Estimated by a model fitted to DFT

ML-estimated HSE06 hybrid DFT predicts that a hafnium-on-oxygen antisite complexed with nitrogen at an interstitial site in monoclinic HfO2 has an E_bind for Hf_O[+2] + N_i[-1] ⇌ (Hf_O–N_i)[+1] (positive means attraction) of 3.82 eV.